Estimates from a network trained on simulations for possibly hypothetical materials (not calculations)

Within ML-r2SCAN+U, K6Ba3U3Mo2F32 (space group I-4m2) (at 300 K) is found to have a lattice thermal conductivity in 100 nm grains of 0.79 W/(m K). Within ML-r²SCAN, HfSrN2 (space group Pna2_1) is found to have a largest longitudinal e of 1.59 C/m². Within ML-r2SCAN+rVV10, H11C12Cl2O4F11 (space group P-1) is found to have an elastic constant (C13) of 9 GPa. HgMgS2 (space group P-4m2) was studied in ML-r2SCAN+rVV10, where its gap slope with pressure equals 41 meV/GPa. Within ML-r2SCAN+rVV10, ZnLa2Te (space group R-3m) is found to have a sunlight absorbed by an opaque piece of 52.1 %. HfCu3Te4 (space group P-43m) was studied in ML-r²SCAN, where its wavelength (dip in reflectance) equals 606 nm. Within ML-r²SCAN, CuPdSb (space group P4/nmm) is found to have a rms Fermi velocity of 8.3 ×10⁵ m/s. Within ML-r²SCAN, CuGa4Si (space group C2/m) is found to have a lowest plasmon of 15.0 eV.